KRbSb₇S₁₁ (space group No. 155) | ML-r²SCAN+rVV10 and r²SCAN | strongest infrared line's intensity 2352 km/mol